Estimates, from a fitted model

For each compound: ML-estimated enthalpy of formation [eV/atom]; ML-estimated Debye characteristic temperature [kelvins]
K2TiBr6 | -1.70, 146
HoMo2 | -0.01, 270
NbSnF | -1.42, 290
NiH6SeO7 | -1.03, 399
Pr2CrO6 | -2.95, 351
FeI | -0.27, 147
RhN2 | 0.20, 692
BiS0.95Se0.05I | -0.40, 136